Estimates, from a fitted model

For each compound: ML-estimated shear modulus [gigapascals]; ML-estimated Debye temperature θ_D [K]
Rb7IN2 6.5 126
Li0.92Cs0.08F 35.3 542
Fe₂RhGe₂ 60 335
Zr₃Si₀.₄Ge₀.₆C₂ 117 560
LiCu₂Sn 39.8 304
CGaRh₂ 79 356
SrSm₂Sc₂O₇ 82 495
Zr₀.₉₅Y₀.₀₅O₁.₉₇₁ (No. 137) 80 528
Tb₆Ga₆Ba₃Bi₂O₂₄ 53 373
LaO 66 357
TaTiCr (No. 229) 60 329
Ti2IrS 79 340
Ru0.96Co0.04Ge 80 381
Mg₂Si₀.₄₄Sn₀.₅₅Bi₀.₀₀₄As₀.₀₀₆ 39.0 419
Sr₀.₅Ba₁.₅CoO₂Cu₂S₂ 37.1 263
Bi₁.₉La₀.₁SeO₆ 34.4 272
LiCa2 6.6 238
Ti₆Nb₃Os₂Pt₁₈ 117 321
Na₃RhF₆ 22.5 364
C₄FeGeTi₆ 123 655
VSi 113 651
PtGeTe 65 299
cobalt(III) oxyfluoride 48.7 428
SrHfSi₆O₁₅ 48.7 529
Mo₆Rh₇Al₁₆ 99 466
ZnGa₁.₉₈V₀.₀₂O₄ (No. 227) 82 555
Ta₄GaC₃ 139 437
Mn1.701Co0.729Fe0.47Ca0.12Al1.98Si3O12 97 720
Ti₂AlAu 57 332
CsCoSO₄ 19.1 279
Mn₆PtSnC₄ (No. 194) 76 403
Al₂Pd 43.0 356